Estimated by a model fitted to DFT

| Formula | Theory | W_sep [J m-2] |
|---|---|---|
| P213 PdGa(110) on Pm-3n Mo3Ga(100) | surrogate r²SCAN+rVV10 | 3.74 |
| Fm-3m Cs2SnCl6(111) on R-3m Bi2Te3(0001) | surrogate r²SCAN+rVV10 | 0.21 |
| TmOI (001) [P4/nmm] deposited on V2Se9 (110) [C2/c] | surrogate r²SCAN+rVV10 | 0.15 |
| I4/mmm TiAl3(101) on Fd-3m LaRh2(111) | surrogate r²SCAN+rVV10 | 3.33 |